Estimates for ideal, clean interfaces

crystal & method & remark & result \\
\hline
Fe(110) on VN(110) (rock salt structure) & ML-predicted r2SCAN+rVV10 & this method has passed no lab check, and failed one on pairs that react & work of interfacial separation per unit area 4.24 J/m2 \\
HgIn(10-14)/Ar(100) & ML-predicted r2SCAN+rVV10 & this method failed a lab check: work of separation & interface separation energy 0.15 J/m2 \\
TiW(110) [bcc (110)]/CuAl(11-2) & ML-predicted r2SCAN+rVV10 & - & interface separation energy 3.89 J/m2 \\
Nb$_{3}$S$_{4}$(10-10)/ScAlN$_{2}$(110) [wurtzite (10-10)] & ML-predicted r2SCAN+rVV10 & this method failed a lab check: work of separation & interface separation energy 1.99 J/m2 \\
Ni$_{3}$S$_{2}$(10-11)/In(101) & ML-predicted r2SCAN+rVV10 & - & interface separation energy 1.12 J/m2 \\
AlB2-type YSi$_{2}$(10-10)/CrB$_{4}$(100) & ML-predicted r2SCAN+rVV10 & - & interface separation energy 3.82 J/m2 \\
Y(0001) in contact with YSi(010) (CrB type) & ML-predicted r2SCAN+rVV10 & this method has passed no lab check, and failed one on pairs that react & work of interfacial separation per unit area 1.87 J/m2 \\
NiTe$_{2}$(0001)/In(110) & ML-predicted r2SCAN+rVV10 & - & interface separation energy 0.7 J/m2 \\